Neural-network predictions (not calculations)

formula	space group	method	result
monoclinic Dy3SbS3	C2/m, no. 12	ML-DFT-r2SCAN	minimum lattice thermal conductivity 0.579 W m-1 K-1
ReMo2Te2Se4	P3m1	ML-r2SCAN+rVV10 and r2SCAN	hole-polaron binding energy E_b 2.49 meV
tetragonal Ce2TiMn2Ag4	P4mm, no. 99	ML-DFT-r2SCAN	E-modulus 69 GPa
tetragonal Ag2MgGeS4	I-42m, no. 121	ML-DFT-r2SCAN	transverse sound velocity 2.04 km s⁻¹